a-Ta0.9Nb0.1O2.5 gate dielectric on single-layer WS2 | ML-r²SCAN with hybrid band edges (remark: a learned potential made the glass; this method failed a lab check) | conduction band discontinuity ΔEc (positive if higher in Ta0.9Nb0.1O2.5): 0.51 eV